Task: estimate the ML-DFT-HSE06 result for Ta/Y-doped SiO$_{2}$ glass (18 cation % Ta and 4 cation % Y) (remark: a learned potential made the glass).
Answer: predicted band gap (tail states included) 5.37 eV

Task: estimate the ML-DFT-r2SCAN result for amorphous Sr0.5Al0.26Si0.24O1.37 (remark: a learned potential made the glass).
Answer: predicted band gap (tail states included) 3.94 eV